Machine-learning estimates, not calculations

According to estimated r²SCAN+rVV10, the Mo-terminated SrMoO3(001) (cubic perovskite type)/Y(0001) interface (remark: this method has passed no lab check, and failed one on pairs that react) has a work of separation of 2.85 J/m². According to estimated r²SCAN+rVV10, the CaO(110) (rock salt type)/CuAu(101) interface (remark: this method failed a lab check: a work of adhesion's change between two substrates) has a work of separation of 1.51 J/m². According to estimated r²SCAN+rVV10, P6_3/mmc AuSn(10-11) on top of P-3m1 HfS2(0001) (remark: this method failed a lab check: work of separation) has a work of separation of 0.49 J/m². At the estimated r²SCAN+rVV10 level, Fm-3m TaC(100) on top of Pa-3 MgSe2(110) (remark: this method failed a lab check: work of separation) shows a work of separation of 0.94 J/m². According to estimated r²SCAN+rVV10, I4/mmm OsAl2(001) on top of Cmce Ba2PdF6(100) has a work of separation of 1.7 J/m². According to estimated r²SCAN+rVV10, the ZnWO4(010) (wolframite type)/NiAl(110) interface (remark: this method failed a lab check: a work of adhesion's change between two substrates) has a work of separation of 1.05 J/m². According to estimated r²SCAN+rVV10, Zn(0001) on Sc-ended ScB2(0001) (aluminium diboride structure) (remark: this method has passed no lab check, and failed one on pairs that react) has a work of separation of 2.42 J/m². According to estimated r²SCAN+rVV10, P4_2/mnm RuO2(100) on top of I-42m Cu2CdGeTe4(103) (remark: this method failed a lab check: work of separation) has a work of separation of 0.79 J/m². According to estimated r²SCAN+rVV10, Pm-3m LaCd(100) on top of R-3m RbErS2(10-11) (remark: this method failed a lab check: work of separation) has a work of separation of 1.22 J/m². At the estimated r²SCAN+rVV10 level, P63/mmc Tb(10-10) on Pm-3m LuMg(100) shows a work of separation of 2.13 J/m². At the estimated r²SCAN+rVV10 level, P63/mmc NbSe2(0001) on C2/m CoGe(100) shows a work of separation of 1.06 J/m². At the estimated r²SCAN+rVV10 level, I-4 Ni3P(110) on R32 Ni3Se2(10-11) shows a work of separation of 1.69 J/m².